amorphous Sr54As46 oxide was studied in ML-hybrid DFT (HSE06) (remark: a learned potential made the glass), where its estimated band gap including tail states equals 4.7 eV.